Surrogate-model predictions

polar orthorhombic HfO2 (No. 29), W interstitial migration, 3+ charge state by ML-estimated hybrid DFT (HSE06) => migration barrier 3.2 eV
zinc-blende SiC, P–K defect pair (P_C–K_Si) by estimated hybrid DFT (HSE06) (remark: shallow levels aren't counted) => acceptor ionization energy (−1/0) 1.23 eV
diamond cubic Si, Cl–Ga defect pair (Cl_i–Ga_Si) by ML-predicted hybrid DFT (HSE06) => pair binding energy (Ga_Si^{-1} + Cl_i^{+1} ⇌ (Ga_Si–Cl_i)^{0}, energy cost of separating the pair) 0.76 eV
wurtzite AlN (P63mc), Sc on Al's site next to interstitial Na by ML-estimated hybrid DFT (HSE06) => pair binding energy (Sc_Al^{0} + Na_i^{+1} ⇌ (Sc_Al–Na_i)^{+1}, energy cost of separating the pair) 0.17 eV
wurtzite GaN (No. 186), Y–Be defect pair (Y_Ga–Be_Ga) by estimated hybrid DFT (HSE06) => pair binding energy (EF at midgap, energy cost of separating the pair) 0.2 eV
ordered Hf0.5Zr0.5O2 (No. 7), N–Ca defect pair (N_O–Ca_Hf), an ordered alloy by estimated hybrid DFT (HSE06) => pair binding energy (EF at the CBM, energy cost of separating the pair) -0.65 eV
baddeleyite (ZrO2), Be–S defect pair (Be_i–S_O) by ML-hybrid DFT (HSE06) => pair binding energy (neutral defects, energy cost of separating the pair) 0.37 eV